1. Rh3Al5 (Cmmm), Rh migration by the vacancy mechanism, path: the easiest: ML-r2SCAN on a learned potential's paths activation energy for migration 2.4 eV
2. orthorhombic O4RaTl2 (Pnma, #62): ML-DFT-r2SCAN m_h* 2.3 m₀
3. MoO2(010) [P2_1/c]/ScVO4(101) [I4_1/amd] junction: ML-r2SCAN+rVV10 (remark: this method failed a lab check) separation work 0.7 J/m2
4. amorphous Al53Si35Sc12 oxynitride with 37% N: ML-DFT-r2SCAN (remark: a learned potential made the glass) formation energy per atom (ΔE_f) -2.4 eV/atom